Surrogate-model predictions

{"formula": "tetragonal Ta2B (101) covered by cubic TaN (100)", "xc": "surrogate r2SCAN+rVV10", "interfacial work of separation [J/m^2]": 3.73}
{"formula": "rock-salt MgO (100) covered by monoclinic BiS2 (110)", "xc": "surrogate r2SCAN+rVV10", "interfacial work of separation [J/m^2]": 0.39}
{"formula": "hexagonal Sr (0001) covered by cubic TaN (100)", "xc": "surrogate r2SCAN+rVV10", "interfacial work of separation [J/m^2]": 1.24}
{"formula": "P3121 Se(10-10) on Amm2 BaTiO3(010)", "xc": "surrogate r2SCAN+rVV10", "interfacial work of separation [J/m^2]": 0.34}
{"formula": "hexagonal Re (0001) covered by hexagonal YB2 (11-20)", "xc": "surrogate r2SCAN+rVV10", "interfacial work of separation [J/m^2]": 3.68}
{"formula": "orthorhombic Sr3P4 (100) covered by hexagonal Ta2GaC (0001)", "xc": "surrogate r2SCAN+rVV10", "remark": "this method failed a lab check: work of separation", "interfacial work of separation [J/m^2]": 3.26}
{"formula": "cubic BaSe (100) covered by cubic YMg (100)", "xc": "surrogate r2SCAN+rVV10", "remark": "this method failed a lab check: work of separation", "interfacial work of separation [J/m^2]": 0.78}
{"formula": "orthorhombic Nb2C (100) covered by cubic ZrRu (110)", "xc": "surrogate r2SCAN+rVV10", "interfacial work of separation [J/m^2]": 3.39}
{"formula": "tetragonal BaS3 (100) covered by cubic Ge (111)", "xc": "surrogate r2SCAN+rVV10", "interfacial work of separation [J/m^2]": 1.2}
{"formula": "hexagonal Co (10-10) covered by L10 MnPt (110)", "xc": "surrogate r2SCAN+rVV10", "interfacial work of separation [J/m^2]": 3.98}
{"formula": "monoclinic Zn2V2O7 (110) covered by α-Ti3AlC2 (0001)", "xc": "surrogate r2SCAN+rVV10", "remark": "this method failed a lab check: work of separation", "interfacial work of separation [J/m^2]": 4.29}
{"formula": "orthorhombic MoO3 (100) covered by orthorhombic Na2PtO2 (001)", "xc": "surrogate r2SCAN+rVV10", "interfacial work of separation [J/m^2]": 0.89}
{"formula": "orthorhombic ZrGe2 (010) covered by A15 Nb3Au (111)", "xc": "surrogate r2SCAN+rVV10", "interfacial work of separation [J/m^2]": 3.65}
{"formula": "Fm-3m LaTe(100) on Pm-3m ScAl3(100)", "xc": "surrogate r2SCAN+rVV10", "interfacial work of separation [J/m^2]": 1.26}
{"formula": "tetragonal Cr5B3 (112) covered by tetragonal Ta2Si (101)", "xc": "surrogate r2SCAN+rVV10", "interfacial work of separation [J/m^2]": 5.19}
{"formula": "Fm-3m ZrO2(110) on Pnma LaYO3(001)", "xc": "surrogate r2SCAN+rVV10", "interfacial work of separation [J/m^2]": 2.45}
{"formula": "rhombohedral AgScO2 (0001) covered by monoclinic Pt3Si (11-1)", "xc": "surrogate r2SCAN+rVV10", "remark": "this method failed a lab check: work of separation", "interfacial work of separation [J/m^2]": 1.98}
{"formula": "R-3c Fe2O3(10-11) on P63mc ZnO(10-10)", "xc": "surrogate r2SCAN+rVV10", "interfacial work of separation [J/m^2]": 1.43}
{"formula": "La (111) on a Sr-terminated SrZrO3 (010) (orthorhombic perovskite structure) substrate", "xc": "surrogate r2SCAN+rVV10", "remark": "this method failed a lab check: a work of adhesion's change between two substrates", "interfacial work of separation [J/m^2]": 1.3}
{"formula": "tetragonal SrS2 (112) covered by cubic CaS (100)", "xc": "surrogate r2SCAN+rVV10", "interfacial work of separation [J/m^2]": 0.51}
{"formula": "cubic ScAuSn (100) covered by cubic HfN (100)", "xc": "surrogate r2SCAN+rVV10", "remark": "this method failed a lab check: work of separation", "interfacial work of separation [J/m^2]": 1.71}
{"formula": "Pm-3m ThTe(110) on P21/m Bi2In4S9(100)", "xc": "surrogate r2SCAN+rVV10", "remark": "this method failed a lab check: work of separation", "interfacial work of separation [J/m^2]": 1.32}
{"formula": "zircon-type TbVO4 (110) covered by cubic ZrRu (100)", "xc": "surrogate r2SCAN+rVV10", "remark": "this method failed a lab check: work of separation", "interfacial work of separation [J/m^2]": 2.46}
{"formula": "tetragonal FePt (101) covered by cubic PtSn2 (111)", "xc": "surrogate r2SCAN+rVV10", "interfacial work of separation [J/m^2]": 2.2}
{"formula": "orthorhombic RuAs2 (010) covered by fcc Th (100)", "xc": "surrogate r2SCAN+rVV10", "remark": "this method failed a lab check: work of separation", "interfacial work of separation [J/m^2]": 2.67}
{"formula": "tetragonal Rb2CaH4 (001) covered by tetragonal TiAlN2 (001) [rock salt (100)]", "xc": "surrogate r2SCAN+rVV10", "remark": "this method failed a lab check: work of separation", "interfacial work of separation [J/m^2]": 0.56}
{"formula": "Rh(001) on Li3PO4(110) (lithiophosphate structure)", "xc": "surrogate r2SCAN+rVV10", "remark": "this method failed a lab check: a work of adhesion's change between two substrates", "interfacial work of separation [J/m^2]": 0.69}
{"formula": "Pnma Ir2Si(001) on P4/nmm AgLaOS(001)", "xc": "surrogate r2SCAN+rVV10", "remark": "this method failed a lab check: work of separation", "interfacial work of separation [J/m^2]": 1.88}
{"formula": "P63/mmc NiAs(10-10) on Pm-3m CoAl(100)", "xc": "surrogate r2SCAN+rVV10", "interfacial work of separation [J/m^2]": 3.7}
{"formula": "Ta (110) on a CaMoO4 (112) (scheelite structure) substrate", "xc": "surrogate r2SCAN+rVV10", "remark": "this method failed a lab check: a work of adhesion's change between two substrates", "interfacial work of separation [J/m^2]": 2.14}
{"formula": "monoclinic Ta2O5 (100) covered by hexagonal NdGa2 (0001)", "xc": "surrogate r2SCAN+rVV10", "remark": "this method failed a lab check: work of separation", "interfacial work of separation [J/m^2]": 1.91}
{"formula": "tetragonal CuAlS2 (110) covered by monoclinic Co2Al9 (001)", "xc": "surrogate r2SCAN+rVV10", "remark": "this method failed a lab check: work of separation", "interfacial work of separation [J/m^2]": 1.21}